| Crystal | Space group | Case | Functional | Remark | Result |
|---|---|---|---|---|---|
| Ba1 Cu2 O4 | C2/c, no. 15 | - | ML-r²SCAN | without LO-TO splitting | top zone-centre optical mode 670 cm⁻¹ |
| Ag2 Cs2 S4 Ti1(001) | P42/mcm, no. 132 | - | ML-r²SCAN | - | IP 2.22 eV |
| Mn1 Ni1 Se2 | P4/mmm, no. 123 | - | ML-r2SCAN+rVV10 | - | shear modulus 45.0 GPa |
| P6422 TaSi2(10-10) on P-4m2 GaInP2(112) [zincblende (110)] | - | - | ML-r2SCAN+rVV10 with HSE06 band edges | this method failed a lab check | n-SBH 0.96 eV |
| Cu1 Ge2 Hf1 | P4/nmm, no. 129 | - | ML-r²SCAN | - | plasma frequency 4.76 eV |
| a-Sr0.5Si0.5O1.018N0.321 | - | - | ML-HSE06 | a learned potential made the glass | estimated band gap (tail states included) 3.94 eV |
| Mn2 O5 W1 | Pbca, no. 61 | Mn self-interstitial, in the growth that favours it most | ML-r2SCAN with HSE06 band edges | further charges may be stable | defect formation energy at mid-gap 1.05 eV |
| CoAl(110) on a ZnF2(110) substrate | - | - | ML-r2SCAN+rVV10 | this method failed a lab check | ideal work of separation 0.80 J/m^2 |
| a-Ge0.55Al0.45O1.121N0.436 | - | - | ML-r2SCAN with HSE06's shift | a learned potential made the glass; this method failed a lab check | estimated E_Tauc 3.94 eV |
| RhIn on ZnS(001) | - | - | ML-r2SCAN with HSE06 band edges | this method failed a lab check | n-SBH 1.59 eV |
| NaNbTe2 | Cm | (010) surface | ML-r2SCAN+rVV10 | - | IP 4.02 eV |
| cubic Si(110) with a hexagonal MoP(10-11) overlayer, lattice match 2 | - | - | ML-r2SCAN+rVV10 | this method failed a lab check | ideal work of separation 2.94 J/m^2 |
| B2 O7 Si2 | P21/c, no. 14 | paired Si-on-B and B-on-Si antisites, charge: 0 | ML-r²SCAN | - | site-exchange energy for two neighboring atoms 1.87 eV |
| B1 Gd1 O1 Se1 | P4/nmm, no. 129 | - | ML-r²SCAN | - | estimated energy gap 0.74 eV |
| a-(SiO2)0.726(Al2O3)0.274 | - | - | ML-HSE06 | a learned potential made the glass | estimated band gap (tail states included) 5.79 eV |
| amorphous Ta81Ca19 oxide | - | - | ML-r2SCAN+rVV10 | a learned potential made the glass | gravimetric density 7.06 g/cm3 |